# Values estimated by a neural network for possibly hypothetical materials (not first-principles results)

According to ML-r2SCAN+rVV10, a (001) slab of LaPSe2S2 (P-1) has an E_surf of 0.16 J/m².
According to ML-r2SCAN+rVV10, a (100) slab of SrMg2TeO2 (P2_1) has an E_surf of 0.78 J/m².
According to ML-r²SCAN, a (10-1) slab of HfTi4N (hafnium titanium nitride) (C2/c) has an E_surf of 2.30 J/m².
At the ML-r2SCAN+U level, a (101) slab of BaMo3O10 (barium molybdenum oxide) (P2_1/c) shows an E_surf of 0.37 J/m².
According to ML-r²SCAN, a (100) slab of LiLu2AgMg8S12 (C2) has an E_surf of 0.57 J/m².
According to ML-r2SCAN+rVV10, a (311) slab of SrCaTiVO6 (F-43m) has an E_surf of 1.43 J/m².
At the ML-r²SCAN level, a (001) slab of intermetallic WIr8 (I4/mmm) shows an E_surf of 3.10 J/m².
At the ML-r2SCAN+rVV10 level, the (101) surface of Te2O3Br2 (P-1) shows an E_surf of 0.29 J/m².
According to ML-r2SCAN+rVV10, the (111) surface of Sr5Al2As6 (Pbam) has an E_surf of 0.83 J/m².
According to ML-r²SCAN, a (100) slab of GaGe2As (Pmn2_1) has an E_surf of 0.88 J/m².
According to ML-r²SCAN, a (10-12) slab of ordered Hf0.5Zr1.5B (P-3m1) has an E_surf of 1.94 J/m².
According to ML-r²SCAN, the (001) surface of RhPd6Sb (P4/nmm) has an E_surf of 1.41 J/m².